Within ML-DFT-r2SCAN, NaEu4B3N6 (Im-3m) is found to have a logarithmic derivative of the magnetic moment with respect to volume of 0.0.
Within ML-r2SCAN+U, AlCr7O12 (P3) is found to have a logarithmic derivative of the magnetic moment with respect to volume of 0.3.
MnSi2WO7 (P-1) was studied in ML-r2SCAN+U, where its logarithmic derivative of the magnetic moment with respect to volume equals 0.1.
AgCrSiSe4 (Imma) was studied in ML-DFT-r2SCAN, where its logarithmic derivative of the magnetic moment with respect to volume equals 0.5.
Within ML-DFT-r2SCAN, RbPbNb3MoO12 (Cm) is found to have a logarithmic derivative of the magnetic moment with respect to volume of 0.2.
C20H20F2MnN4O2 (P-1) was studied in ML-r2SCAN+rVV10, where its logarithmic derivative of the magnetic moment with respect to volume equals 0.0.
SrMgRhCu (R3m) was studied in ML-DFT-r2SCAN, where its logarithmic derivative of the magnetic moment with respect to volume equals 1.1.
MnNiZnGe2 (Pmma) was studied in ML-DFT-r2SCAN, where its logarithmic derivative of the magnetic moment with respect to volume equals 1.4.
Within ML-DFT-r2SCAN, ZrFeCu (Cmcm) is found to have a logarithmic derivative of the magnetic moment with respect to volume of 1.6.
Within ML-r2SCAN+U, BaLa2CoO5 (Immm) is found to have a logarithmic derivative of the magnetic moment with respect to volume of 0.1.
Within ML-DFT-r2SCAN, La2Co12P7 (P-6) is found to have a logarithmic derivative of the magnetic moment with respect to volume of 1.5.
Within ML-DFT-r2SCAN, Ca2MnRh3As4 (P-4m2) is found to have a logarithmic derivative of the magnetic moment with respect to volume of 0.6.
MgNiAgSi2 (I-4m2) was studied in ML-DFT-r2SCAN, where its logarithmic derivative of the magnetic moment with respect to volume equals 3.5.
Within ML-r2SCAN+U+rVV10, MnInCl3 (Pnma) is found to have a logarithmic derivative of the magnetic moment with respect to volume of 0.0.
Within ML-r2SCAN+U, Cs7NaCu2SnO8 (P1) is found to have a logarithmic derivative of the magnetic moment with respect to volume of 0.1.
Y2CoGa3 (Cm) was studied in ML-DFT-r2SCAN, where its logarithmic derivative of the magnetic moment with respect to volume equals 1.4.